Output of a DFT surrogate for known or invented materials (not simulated directly):

Compound  Space group  Case  Functional  Result
(11-20) C4 Ga3 Lu1 Si1 surface  P3m1  -  an ML model of the study of adsorption in HSE06 (starting from r2SCAN's structures)  H adsorption energy (HSE06) -1.45 eV
Nb4Ni3 intermetallic  P6/mmm  (0001) facet  an ML model of the study of adsorption in HSE06 (starting from r2SCAN+rVV10's structures)  S adsorption energy (HSE06) -3.24 eV
(012) F3 Ge4 Ir1 surface  P21/m  -  ML-RPBE  oxygen adsorption energy calculated with the RPBE functional 0.65 eV
MgMnAl14  R-3m  (10-12) surface  ML-RPBE  oxygen adsorption energy calculated with the RPBE functional -1.60 eV
Bi8Cu7O15 (bismuth copper oxide)  Pm  (10-1) facet  an ML model of the study of adsorption in HSE06+D4 (starting from r2SCAN's structures)  adsorption energy ΔE_S calculated with HSE06+D4 -0.25 eV
CeTc4Ge2 (cerium technetium germanide)  P42/mnm  (201) facet  an ML model of the study of adsorption in HSE06 (starting from r2SCAN's structures)  N adsorption energy (HSE06) -1.34 eV
Ir6Zn5Ga intermetallic  Immm  (001) facet  an ML model of the study of adsorption in HSE06 (starting from r2SCAN+rVV10's structures)  H adsorption energy (HSE06) -0.86 eV
Ba9Ag23Sn24Pt6 intermetallic  P63/mmc  (10-12) facet  ML-r2SCAN meta-GGA  E_ads of OH (r2SCAN) -1.03 eV